Estimates for ideal, clean interfaces

| formula | method | remark | separation work [J m⁻²] |
|---|---|---|---|
| ThRh3 (110)/trititanium aluminide (0001) | ML-estimated r²SCAN+rVV10 | - | 5.18 |
| trivanadium silicide (111)/germanium (111) | ML-estimated r²SCAN+rVV10 | this method failed a lab check: work of separation | 3.56 |